Surrogate-model predictions

We ran ML-predicted r2SCAN+rVV10 on a film of V2AlC(0001) on ScAs(100) and found that its work of separation is 3.04 J m⁻².
We ran ML-predicted r2SCAN+rVV10 on a film of RuB2(110) on V3Sb(110) and found that its work of separation is 5.28 J m⁻².
When a film of Pt(100) on orthorhombic perovskite BaTiO3(100) is calculated with ML-predicted r2SCAN+rVV10 (remark: this method failed a lab check: work of separation), the work of separation is 2.14 J m⁻².
When a film of Cr3Si(100) on NbIr3(100) is calculated with ML-predicted r2SCAN+rVV10, the work of separation is 5.22 J m⁻².